Task: estimate the ML-r2SCAN+rVV10 with HSE06 band edges result for Cu vacancy in SrCu2S2 (I4/mmm) (in the growth that favours it most) (remark: further charges may be stable).
Answer: formation energy in the -1 charge state with the Fermi level at the valence band maximum 0.66 eV

Q: What does ML-r2SCAN with HSE06 band edges give for O on As's site in BeZnGe2As4 (I-4) (in the growth that favours it most) (remark: further charges may be stable)?
A: The formation energy in the -1 charge state with the Fermi level at the valence band maximum is 4.28 eV.

Task: estimate the ML-r2SCAN with HSE06 band edges result for interstitial hydrogen in Be2 Se3 Zn1 (#9) (under the most favorable growth conditions for the defect) (remark: further charges may be stable).
Answer: formation energy in the -1 charge state with the Fermi level at the valence band maximum 3.96 eV

Task: estimate the ML-r2SCAN with HSE06 band edges result for a calcium-site vacancy in Al8 Ca5 O15 Pb1 (#107) (under the most favorable growth conditions for the defect) (remark: further charges may be stable).
Answer: formation energy in the -1 charge state with the Fermi level at the valence band maximum 3.56 eV

Q: What does ML-r2SCAN with HSE06 band edges give for an oxygen self-interstitial in Fe2 O4 Sr1 (#4) (under the most favorable growth conditions for the defect) (remark: further charges may be stable)?
A: The formation energy in the -1 charge state with the Fermi level at the valence band maximum is 4.20 eV.

Task: estimate the ML-r2SCAN with HSE06 band edges result for interstitial hydrogen in Cu2 Hg1 S4 Sn1 (#121) (under the most favorable growth conditions for the defect) (remark: further charges may be stable).
Answer: formation energy in the -1 charge state with the Fermi level at the valence band maximum 2.82 eV

Q: What does ML-r2SCAN with HSE06 band edges give for a carbon-on-nitrogen substitution in Mg2 N3 V1 (#36) (under the most favorable growth conditions for the defect) (remark: further charges may be stable)?
A: The formation energy in the -1 charge state with the Fermi level at the valence band maximum is 3.65 eV.

Task: estimate the ML-r2SCAN+rVV10 with HSE06 band edges result for an arsenic-on-sulfur substitution in S3 Zr1 (#11) (under the most favorable growth conditions for the defect) (remark: further charges may be stable).
Answer: formation energy in the -1 charge state with the Fermi level at the valence band maximum 2.79 eV

Task: estimate the ML-r2SCAN with HSE06 band edges result for a sulfur-on-nitrogen substitution in Mg4 N4 Zr1 (#2) (under the most favorable growth conditions for the defect) (remark: further charges may be stable).
Answer: formation energy in the -1 charge state with the Fermi level at the valence band maximum 4.58 eV

Q: What does ML-r2SCAN with HSE06 band edges give for a tin-on-indium substitution in Cu3 Ga1 In2 Se6 (#5) (under the most favorable growth conditions for the defect) (remark: further charges may be stable)?
A: The formation energy in the -1 charge state with the Fermi level at the valence band maximum is 1.98 eV.

Task: estimate the ML-r2SCAN with HSE06 band edges result for interstitial hydrogen in ordered In₀.₅Al₀.₅N (#33) (under the most favorable growth conditions for the defect) (remark: further charges may be stable).
Answer: formation energy in the -1 charge state with the Fermi level at the valence band maximum 5.22 eV

Q: What does ML-r2SCAN with HSE06 band edges give for Al on Si's site in BeSiAsP (Cc) (in the growth that favours it most) (remark: further charges may be stable)?
A: The formation energy in the -1 charge state with the Fermi level at the valence band maximum is 1.02 eV.